ML-DFT (r2SCAN) predicts that Ag3AsS3 (space group P213, cubic) has a valence band DOS mass of 4.5 m0.
ML-hybrid DFT (HSE06) gives Li4MgO8 (space group Cm, monoclinic) a valence band DOS mass of 5.9 m0.
ML-r²SCAN+rVV10 gives C11H12N4 (space group C2/c) a valence band DOS mass of 8.3 m0.
ML-hybrid DFT (HSE06) predicts that CuN2O6 (space group Pmc21, orthorhombic) has a valence band DOS mass of 6.3 m0.